ML-r2SCAN+rVV10 predicts that CaGeBS$_{3}$ (space group P321) has an elastic constant (C44) of 13.1 GPa.
ML-r²SCAN gives Mn$_{3}$BN (space group Pm$\bar{3}$m) an elastic constant (C44) of 107.2 GPa.
ML-r²SCAN gives intermetallic SrAg$_{3}$Ru (space group I4/m) an elastic constant (C44) of 25.9 GPa.
ML-r²SCAN gives Sc$_{3}$SiO (space group Cmcm) an elastic constant (C44) of 78.4 GPa.
ML-r2SCAN+U and HSE06 predicts that CdFeCu$_{2}$SbWO$_{10}$ (space group P2/m) has an elastic constant (C44) of 71.7 GPa.
ML-r²SCAN gives Y4Mg4Ga7Pt8Rh (space group C2/m) an elastic constant (C44) of 48.0 GPa.
ML-r²SCAN gives intermetallic V$_{7}$In (space group I4/mmm) an elastic constant (C44) of 63.3 GPa.
ML-r²SCAN predicts that Pt$_{4}$V$_{4}$YNdO$_{4}$ (space group I4$_{1}$/a) has an elastic constant (C44) of 54.1 GPa.
ML-r²SCAN predicts that intermetallic V$_{7}$Zn$_{7}$Ni$_{2}$ (space group P4/mmm) has an elastic constant (C44) of 95.3 GPa.
ML-r²SCAN gives Y$_{28}$Te$_{7}$RhAu$_{8}$Se$_{18}$ (space group P2/m) an elastic constant (C44) of 43.2 GPa.
ML-r²SCAN gives Se$_{2}$SrP (space group I4/mmm) an elastic constant (C44) of 12.7 GPa.
ML-r²SCAN gives La2Lu6TiH8Se2 (space group P4/mmm) an elastic constant (C44) of 47.5 GPa.
ML-r²SCAN gives ZrTe$_{2}$O$_{6}$ (space group P2$_{1}$/c) an elastic constant (C44) of 22.8 GPa.
ML-r²SCAN predicts that MnGd$_{6}$Po$_{2}$ (space group P$\bar{6}$2m) has an elastic constant (C44) of 35.1 GPa.
ML-r2SCAN+rVV10 gives Ga$_{2}$BiAs (gallium bismuth arsenide) (space group P$\bar{4}$m2) an elastic constant (C44) of 40.9 GPa.
ML-r²SCAN gives Ni$_{7}$Sb (nickel antimonide) (space group Fm$\bar{3}$m) an elastic constant (C44) of 113.4 GPa.
ML-r²SCAN predicts that Ti$_{6}$Sn$_{2}$C (titanium tin carbide) (space group Fm$\bar{3}$m) has an elastic constant (C44) of 75.7 GPa.
ML-r²SCAN predicts that TiVAs$_{6}$ (titanium vanadium arsenide) (space group P4/mmm) has an elastic constant (C44) of 65.4 GPa.
ML-r²SCAN predicts that RhPt$_{2}$Pd$_{6}$Bi$_{4}$Al$_{3}$ (space group C2/m) has an elastic constant (C44) of 33.5 GPa.
ML-r²SCAN gives Y$_{3}$Ta$_{6}$InN$_{10}$ (yttrium tantalum indium nitride) (space group F$\bar{4}$3m) an elastic constant (C44) of 93.4 GPa.
ML-r2SCAN+rVV10 gives Tl$_{9}$GdTe$_{6}$ (thallium gadolinium telluride) (space group I4/m) an elastic constant (C44) of 17.2 GPa.
ML-r²SCAN gives intermetallic RuNi$_{2}$Pt$_{2}$ (space group Immm) an elastic constant (C44) of 125.3 GPa.
ML-r2SCAN+rVV10 gives CrInS$_{3}$ (chromium indium sulfide) (space group R$\bar{3}$) an elastic constant (C44) of 35.7 GPa.
ML-r2SCAN+rVV10 predicts that CsErS$_{2}$ (cesium erbium sulfide) (space group P6$_{3}$/mmc) has an elastic constant (C44) of 28.0 GPa.
ML-r²SCAN predicts that Sr$_{4}$Y$_{3}$SbPt$_{3}$O$_{14}$ (space group I4/mmm) has an elastic constant (C44) of 36.6 GPa.
ML-r2SCAN+U gives Cr3C(PO4)4 (space group Pm) an elastic constant (C44) of 68.5 GPa.
ML-r²SCAN gives Sr$_{2}$Rh$_{4}$CuAs$_{3}$ (strontium rhodium copper arsenide) (space group P$\bar{4}$m2) an elastic constant (C44) of 49.9 GPa.
ML-r2SCAN+rVV10 gives Ce(HAsO3)2 (space group P-3m1) an elastic constant (C44) of 7.8 GPa.
ML-r²SCAN gives RuPdZnSn (space group R3m) an elastic constant (C44) of 44.6 GPa.
ML-r²SCAN predicts that Pd$_{2}$Fe$_{2}$Mn$_{2}$TiZr (space group Immm) has an elastic constant (C44) of 64.8 GPa.
ML-r2SCAN+rVV10 predicts that TeO$_{3}$ (space group Pc) has an elastic constant (C44) of 89.4 GPa.
ML-r²SCAN gives intermetallic Hf$_{2}$MoAl (space group P4/mmm) an elastic constant (C44) of 71.7 GPa.